A fitted model's guesses for possibly hypothetical materials (not first-principles results).

When the (0001) surface of Rb3NaNi4Si4O14 (P312) is calculated with ML-r2SCAN+U, the γ_surf is 0.6 J m⁻².
When Zn vacancy migration in ZnMn₂GaO₆ (P1, no. 1) (ion charge: 3, path: the easiest) is calculated with ML-r2SCAN on a learned potential's paths, the migration barrier E_m is 1.3 eV.
We ran ML-r2SCAN+rVV10 with HSE06 band edges on the VS₂–1L-PdS₂ interface (remark: this method failed a lab check) and found that its Schottky barrier to the conduction band is 1.4 eV.
When a MgS₁₋ₓTeₓ (x = 0.1875)/MgSe₁₋ₓTeₓ (x = 0.0625) heterostructure, (001) orientation, at the in-plane lattice constant of InP is calculated with ML-HSE06 + spin-orbit coupling (remark: this method failed a lab check), the VBM of MgS₀.₈₁₂₅Te₀.₁₈₇₅ relative to MgSe₀.₉₃₇₅Te₀.₀₆₂₅ is 0.1 eV.
When 2L-ZrSeTe is calculated with ML-r2SCAN+rVV10 (remark: this method failed a lab check), the work of separation is 0.30 J m⁻².
When amorphous Hf60Ti17Zr13Al10 oxide is calculated with ML-r2SCAN with HSE06's shift (remark: a learned potential made the glass; this method failed a lab check), the predicted band gap energy by the Tauc method is 4.4 eV.
We ran ML-r2SCAN+rVV10 with HSE06 band edges on Ba on Se's site in GeSiSe3 (C2/m) (remark: further charges may be stable) and found that its transition level ε(0/-1) measured from the VBM is 0.9 eV.
When LaTiTaO6 (P212121) is calculated with ML-HSE, the ΔH_f is -3.3 eV atom⁻¹.
We ran ML-r²SCAN on Ba2MnHfO6 (R-3m) and found that its elastic shear modulus is 78 GPa.
When KMg₆GaO₈ (P4/mmm, no. 123) is calculated with ML-HSE, the predicted VBM–CBM gap is 4.5 eV.
We ran an ML model of a dielectric-dependent hybrid + spin-orbit coupling on β-Al0.75In0.25GaO3/β-Al1.5In0.5O3 on β-Al2O3(−201) (remark: this method failed a lab check) and found that its VBM of β-Al₀.₇₅In₀.₂₅GaO₃ relative to β-Al₁.₅In₀.₅O₃ is 0.1 eV.
When Ni4H28C24S3O5 (P21) is calculated with ML-HSE, the predicted VBM–CBM gap is 2.7 eV.
When CuAl₅O₉ (P3̄, no. 147) is calculated with ML-HSE06, on the structure from r2SCAN+U, the high-frequency dielectric constant is 4.2.
When K3OF (Pm-3m) is calculated with ML-r2SCAN+rVV10, the CBM effective mass is 0.5 m_0.
We ran ML-r2SCAN with HSE06 band edges on a CrP₂/AlP(110) stack (remark: this method failed a lab check) and found that its Schottky barrier to the conduction band is 0.7 eV.
When C₁₁H₁₄ClNO₂ (P2₁, no. 4) is calculated with ML-r²SCAN, the electronic dielectric permittivity ε_el (r2SCAN meta-GGA) is 2.7.
We ran ML-r²SCAN on Mg₃TiRh₄ (R3̄m, no. 166) and found that its Drude plasma energy ħΩ_p is 5.2 eV.
We ran ML-HSE on LiCdIrO₄ (Imma, no. 74) and found that its predicted VBM–CBM gap is 1.6 eV.
When In0.3125Ga0.6875As0.8125Sb0.1875/MgS0.5Se0.375Te0.125 on InP(001) is calculated with ML-HSE06 + spin-orbit coupling (remark: this method failed a lab check), the VBM of In₀.₃₁₂₅Ga₀.₆₈₇₅As₀.₈₁₂₅Sb₀.₁₈₇₅ relative to MgS₀.₅Se₀.₃₇₅Te₀.₁₂₅ is 1.7 eV.
When silicon-carbon-nitrogen-hydrogen glass (51 at.% Si, 24 at.% C, 12 at.% N and 13 at.% H, ρ = 2.463 g/cm³) is calculated with ML-r2SCAN+rVV10 (remark: a learned potential made the glass), the energy of formation is -0.1 eV atom⁻¹.
When AgRhSe₂ (112̄3) (R3m, no. 160) is calculated with ML-r2SCAN+rVV10, the ionization energy is 5.2 eV.
When Ba3Pd3Al2 (P-62m) is calculated with ML-r²SCAN, the Drude plasma energy ħΩ_p is 2.9 eV.
When Cu(001) on Na2O(110) (antifluorite structure) is calculated with ML-r2SCAN+rVV10 (remark: this method failed a lab check), the work of separation is 1.1 J m⁻².
When TlTiNbO₅ (P2₁, no. 4) is calculated with ML-r²SCAN, the high-frequency dielectric constant is 5.1.
We ran ML-r²SCAN on Nb₂NiMoIr₄Os₂ (P6₃/mmc, no. 194) and found that its predicted VBM–CBM gap is 0.0 eV.
We ran ML-r²SCAN on Ba₈SrMn₃Mo₄O₂₄ (C2, no. 5) and found that its static dielectric constant is 38.
We ran ML-r²SCAN on crystalline TaWN₂ on an a-HfO₂ substrate (remark: a learned potential made the glass; this method failed a lab check) and found that its EWF is 4.6 eV.
When a β-(InₓGa₁₋ₓ)₂O₃ (x = 0.125)/β-(AlₓGa₁₋ₓ)₂O₃ (x = 0.375) heterostructure, (2̄01) orientation, at the in-plane lattice constant of β-Al₀.₅In₀.₂₅Ga₁.₂₅O₃ is calculated with an ML model of a dielectric-dependent hybrid + spin-orbit coupling (remark: this method failed a lab check), the CBM of β-Al₀.₇₅Ga₁.₂₅O₃ relative to β-In₀.₂₅Ga₁.₇₅O₃ is 0.6 eV.
When the (0001) surface of Sr2Au17 (R-3m) is calculated with ML-r2SCAN+rVV10, the γ_surf is 1.1 J m⁻².
We ran ML-r2SCAN+U on C₄H₆NiO₆ (P2₁/c, no. 14) (remark: without LO-TO splitting) and found that its top zone-centre optical mode is 3254 cm⁻¹.
When Ca3CdCl8 (R-3m) is calculated with ML-r2SCAN+U+rVV10, the predicted VBM–CBM gap is 4.5 eV.
We ran ML-HSE on Se₀.₅₃Sb₀.₂₈Ge₀.₁₄As₀.₀₅ glass (remark: a learned potential made the glass) and found that its predicted gap without tail states is 1.8 eV.